Estimates, from a fitted model

Columns: ML-estimated bulk modulus [GPa]; ML-estimated Vickers hardness H_V [GPa]; ML-estimated Young's modulus [GPa]; ML-estimated melting point T_m [K]
Cr2Mo3O19Sr3Tl2 is 68, 3.93, 70, 1368
Zn0.74Fe0.18Mg0.064Sr0.016Al2O4 is 210, 13.4, 265, 2003
BO4V is 34, 7.9, 75, 1028
TaTi2 (Fd-3m) is 130, 3.49, 71, 1880
LaPbO4 is 140, 6.2, 146, 1742
Br3FeO9 is 33, 2.57, 44.8, 577
AuB is 160, 5.5, 134, 1212
Mn0.88Ni1.76Sc0.25Sb is 120, 4.88, 136, 1367
MgO4Zn2 is 150, 6.7, 148, 1615
Al4La2O11Si3 is 130, 12.0, 180, 1916
Bi2O5Zr is 80, 4.13, 119, 1573
BiCuFO2 is 80, 3.47, 100, 1234
IrK2O3 is 58, 4.21, 65, 1196
As5LiSn2Zn3 is 55, 3.85, 79, 1010
As5Dy4Fe2 is 90, 4.76, 125, 1754
BiV3 (P4_2/n) is 140, 4.80, 150, 1552